Estimates for ideal, clean interfaces

We ran ML-predicted r2SCAN+rVV10 on a film of cubic La(110) on B35 CoSn(20-21) and found that its work of separation per unit area is 2.67 J/m².

We ran ML-predicted r2SCAN+rVV10 on Ni(111) on top of corundum-type In₂O₃(11−20) (remark: this method failed a lab check: a work of adhesion's change between two substrates) and found that its interface separation energy is 1.8 J/m².

We ran ML-predicted r2SCAN+rVV10 on Pnma Ni2Ge(001) on P21/c MoO2(100) and found that its work of separation per unit area is 1.94 J/m².

We ran ML-predicted r2SCAN+rVV10 on a film of H-phase Ti₂AlN(0001) on orthorhombic Ag₂BaSnS₄(010) (remark: this method failed a lab check: work of separation) and found that its work of separation per unit area is 2.96 J/m².

We ran ML-predicted r2SCAN+rVV10 on a film of hexagonal Sc₅Ge₃(10-10) on tetragonal CuAl₂(101) and found that its work of separation per unit area is 2.78 J/m².

When Fm-3m Au(111) on R-3m NaTmS2(0001) is calculated with ML-predicted r2SCAN+rVV10 (remark: this method failed a lab check: work of separation), the work of separation per unit area is 0.5 J/m².

We ran ML-predicted r2SCAN+rVV10 on a film of CaCu5-type YCo₅(10-10) on hexagonal MoC(10-10) and found that its work of separation per unit area is 4.46 J/m².

We ran ML-predicted r2SCAN+rVV10 on Cmcm YSi(111) on Pnnm NiSb2(110) and found that its work of separation per unit area is 2.18 J/m².

When Zn(0001) on top of YF₃(111) is calculated with ML-predicted r2SCAN+rVV10 (remark: this method failed a lab check: a work of adhesion's change between two substrates), the interface separation energy is 0.35 J/m².

We ran ML-predicted r2SCAN+rVV10 on Pb(001) on MgF2(100) (rutile structure) (remark: this method failed a lab check: a work of adhesion's change between two substrates) and found that its interface separation energy is 0.28 J/m².

We ran ML-predicted r2SCAN+rVV10 on C2/m Ni3Sn4(20-1) on Im-3m Nb(111) and found that its work of separation per unit area is 3.48 J/m².

We ran ML-predicted r2SCAN+rVV10 on Cmmm BiTi8O7(010) on P-3m1 CaZn2As2(10-11) (remark: this method failed a lab check: work of separation) and found that its work of separation per unit area is 0.84 J/m².

We ran ML-predicted r2SCAN+rVV10 on a film of α-V₃S(100) on orthorhombic Zn₂SnO₄(100) [spinel (110)] (remark: this method failed a lab check: work of separation) and found that its work of separation per unit area is 2.84 J/m².

We ran ML-predicted r2SCAN+rVV10 on a film of trigonal ZrS₂(0001) on cubic ZnTe(110) and found that its work of separation per unit area is 0.19 J/m².

We ran ML-predicted r2SCAN+rVV10 on Pm-3m RbAu(110) on Fd-3m CoCr2O4(110) and found that its work of separation per unit area is 1.27 J/m².

We ran ML-predicted r2SCAN+rVV10 on a film of cubic BaMoO₃(111) on rhombohedral ZnSnF₆(01-12) (remark: this method failed a lab check: work of separation) and found that its work of separation per unit area is 3.26 J/m².

We ran ML-predicted r2SCAN+rVV10 on a film of tetragonal TiAl(101) on defect chalcopyrite ZnAl₂Se₄(100) (remark: this method failed a lab check: work of separation) and found that its work of separation per unit area is 1.15 J/m².

When Pbam Ti9Se2(010) on Fm-3m YSb(100) is calculated with ML-predicted r2SCAN+rVV10, the work of separation per unit area is 1.35 J/m².

When K(110) on top of BaWO₄(101) is calculated with ML-predicted r2SCAN+rVV10 (remark: this method failed a lab check: a work of adhesion's change between two substrates), the interface separation energy is 0.63 J/m².

When I-4 BPO4(100) on Fm-3m NaI(110) is calculated with ML-predicted r2SCAN+rVV10, the work of separation per unit area is 0.42 J/m².

We ran ML-predicted r2SCAN+rVV10 on P6422 TaSi2(10-11) on Im-3m Fe(110) and found that its work of separation per unit area is 4.18 J/m².

When a film of TiSi₂(001) (Fddd) on rhombohedral Sr₃P₂O₈(0001) is calculated with ML-predicted r2SCAN+rVV10 (remark: this method failed a lab check: work of separation), the work of separation per unit area is 0.62 J/m².

We ran ML-predicted r2SCAN+rVV10 on Be(0001) on top of MoSi-terminated Mo₃Si(001) (remark: this method has passed no lab check, and failed one on pairs that react) and found that its interface separation energy is 3.27 J/m².

We ran ML-predicted r2SCAN+rVV10 on a film of cubic NaF(100) on hexagonal AcCl₃(10-10) and found that its work of separation per unit area is 0.17 J/m².